Estimated by a model fitted to DFT

Calculations on the Fm-3m Rh2P(110)/P-3m1 HfS2(0001) interface with ML-predicted r²SCAN+rVV10 (remark: this method failed a lab check: work of separation) yield a W_sep of 0.7 J/m2.